Neural-network predictions for materials that may not exist

Crystal; Functional; Remark; Mass density (ρ) [g cm⁻³]
amorphous Te-Ge-Si (34 at.% Ge and 6 at.% Si, balance Te); ML-r2SCAN+rVV10; a learned potential made the glass; 5.24
amorphous Te-S-Ge-Sb (38 at.% S, 11 at.% Ge and 8 at.% Sb, balance Te); ML-r2SCAN+rVV10; a learned potential made the glass; 4.48